ML estimates for known or invented materials (not calculations):

crystalline YZrN2 electrode on amorphous HfO2, with 7 O/nm² at the interface by ML-DFT-r2SCAN (remark: a learned potential made the glass) -> unrelaxed work of separation 3.41 J/m²
HfSr electrode on amorphous Al2O3 by ML-DFT-r2SCAN (remark: a learned potential made the glass) -> unrelaxed work of separation 2.47 J/m²
crystalline OsPt electrode on amorphous HfO2, with 2 O/nm² at the interface by ML-DFT-r2SCAN (remark: a learned potential made the glass) -> unrelaxed work of separation 1.87 J/m²
Mo3Cd on amorphous Al2O3 by ML-DFT-r2SCAN (remark: a learned potential made the glass) -> unrelaxed work of separation 1.01 J/m²
crystalline Nb3Ni electrode on amorphous ZrO2 by ML-DFT-r2SCAN (remark: a learned potential made the glass) -> unrelaxed work of separation 3.45 J/m²
MgNi electrode on amorphous HfSiO4, with 7 O/nm² at the interface by ML-DFT-r2SCAN (remark: a learned potential made the glass) -> unrelaxed work of separation 2.33 J/m²
crystalline Sb3IrN4 on amorphous Al2O3 with 4.5 O/nm² between them by ML-DFT-r2SCAN (remark: a learned potential made the glass) -> unrelaxed work of separation 2.38 J/m²
Al3Ru on amorphous SiO2 by ML-DFT-r2SCAN (remark: a learned potential made the glass) -> unrelaxed work of separation 0.79 J/m²